Surrogate-model predictions

1. monoclinic ZrO2 (space group P21/c), Ta on Zr's site next to interstitial Mn: ML-HSE (remark: shallow levels aren't counted) E(0/+) - E_VBM 4.24 eV
2. m-HfO2, Cu_Hf-Ta_Hf complex: ML-estimated HSE (remark: shallow levels aren't counted) E(−/0) - E_VBM 1.73 eV
3. alpha-quartz SiO2, Be_Si-Fe_i complex: ML-predicted HSE (remark: shallow levels aren't counted) E(0/+) - E_VBM 2.33 eV
4. beta-Ga2O3 (space group C2/m), Ag on Ga's site next to As on O's site: ML-HSE (remark: shallow levels aren't counted) E(−/+) - E_VBM 2.63 eV
5. wurtzite BeO (space group P6_3mc), S_O-Cl_i complex: ML-HSE (remark: shallow levels aren't counted) E(−/0) - E_VBM 5.72 eV
6. InGaZnO4 (space group P2/m), Sc_Ga-W_In complex, long-range-ordered alloy: ML-predicted HSE (remark: shallow levels aren't counted) E(+/2+) - E_VBM 2.6 eV
7. beta-Si3N4 (space group P63/m), Ca on Si's site next to a vacancy of N: ML-predicted HSE (remark: shallow levels aren't counted) E(2−/−) - E_VBM 4.26 eV
8. zinc-blende Si0.5Ge0.5, Fe_Si-H_i complex, long-range-ordered alloy: ML-predicted HSE (remark: shallow levels aren't counted) E(−/+) - E_VBM 0.53 eV
9. wurtzite AlN (space group P6_3mc), As_N-Mg_Al complex: ML-predicted HSE (remark: shallow levels aren't counted) E(−/0) - E_VBM 2.27 eV
10. 4H-SiC (space group P6_3mc), Ag_C-B_Si complex: ML-estimated HSE (remark: shallow levels aren't counted) E(−/0) - E_VBM 1.62 eV
11. C-type Sc2O3, Nb_Sc-Sb_Sc complex: ML-HSE (remark: shallow levels aren't counted) E(2−/0) - E_VBM 4.95 eV
12. zinc-blende ZnSe, Ti_Zn-Cu_i complex: estimated HSE (remark: shallow levels aren't counted) E(2+/3+) - E_VBM 0.54 eV
13. zinc-blende CdTe (space group F-43m), As_Te-P_Te complex: surrogate HSE (remark: shallow levels aren't counted) E(2−/0) - E_VBM 0.57 eV
14. B4 ZnO, Cl_O-N_i complex: surrogate HSE (remark: shallow levels aren't counted) E(+/2+) - E_VBM 0.42 eV
15. c-Si, Na_i-Na_i complex: ML-estimated HSE (remark: shallow levels aren't counted) E(0/2+) - E_VBM 0.98 eV
16. ZB GaAs, Se_As-Ti_Ga complex: ML-predicted HSE (remark: shallow levels aren't counted) E(+/2+) - E_VBM 0.15 eV
17. Si2N2O (space group Cmc21), As on O's site next to a vacancy of O: surrogate HSE (remark: shallow levels aren't counted) E(2−/−) - E_VBM 6.17 eV
18. zinc-blende InP, O_P-Zr_In complex: ML-HSE (remark: shallow levels aren't counted) E(0/+) - E_VBM 0.97 eV
19. wurtzite GaN (space group P63mc), Y on Ga's site next to interstitial C: ML-estimated HSE (remark: shallow levels aren't counted) E(−/0) - E_VBM 2.82 eV
20. α-Al2O3, Ca_Al-C_i complex: ML-predicted HSE (remark: shallow levels aren't counted) E(+/3+) - E_VBM 2.75 eV
21. hexagonal BN, As_N-Be_B complex: surrogate HSE (remark: shallow levels aren't counted) E(0/+) - E_VBM 1.8 eV
22. 2H-MoS2 (space group P6_3/mmc), O_S-C_i complex: surrogate HSE (remark: shallow levels aren't counted) E(0/+) - E_VBM 0.89 eV
23. tetragonal GeO2, Sr_Ge-H_i complex: estimated HSE (remark: shallow levels aren't counted) E(−/0) - E_VBM 1.11 eV
24. HfZrO4 (space group Pc), Al on Zr's site next to P on Zr's site, an ordered alloy: estimated HSE (remark: shallow levels aren't counted) E(4−/2−) - E_VBM 5.07 eV